Estimates, from a fitted model

ML-estimated Young modulus [GPa]:
Al$_{0.784}$Sn$_{0.016}$Co$_{6.32}$W$_{0.88}$ | 264
Cu2Ga0.14Ge0.86Se3 | 56
Na$_{4}$Mg$_{9}$Sb$_{9}$ | 36.4
Ti$_{0.4}$Ga$_{0.6}$N | 268
In$_{2}$Cu | 74
Cd$_{0.2}$Al$_{0.6}$Co$_{6.32}$W$_{0.88}$ | 244
Ta$_{3.9}$Ti$_{4.1}$O$_{0.02}$ | 88
HfTiWC$_{3}$ | 480